Learned estimates of DFT results (not calculations).

compound & space group & functional & luminous transmittance of a 10 nm thick film [%] \\
\hline
NbNiN2 & P63/mmc & ML-r²SCAN & 33.4 \\
Y₄Ta₂Ti₁₀Bi₄P₃ & No. 25 & ML-r²SCAN & 25.5 \\
FeRhCuGa & F-43m & ML-r²SCAN & 25.7 \\
Sn2MnAl3 & R-3m & ML-r²SCAN & 12.8 \\
CaFe2SiNiPb3 & Immm & ML-r²SCAN & 23.1 \\
Mn₈C & No. 139 & ML-r²SCAN & 29.4 \\
ScPd₂BP & No. 107 & ML-r²SCAN & 28.1 \\
Zn₂Pd₇In₃ & No. 10 & ML-r²SCAN & 35.2 \\
Zr3Si2Tc2Ni6Mo4 & Immm & ML-r²SCAN & 15.2 \\
ordered Nb₀.₅Ta₀.₅Zn₂ & No. 216 & ML-r²SCAN & 24.8 \\
Hf₁₂Si₃Ag₃B₆C₇ & No. 81 & ML-r²SCAN & 27.0 \\
Sc₂MgIr₅B₂ & No. 127 & ML-r²SCAN & 20.2 \\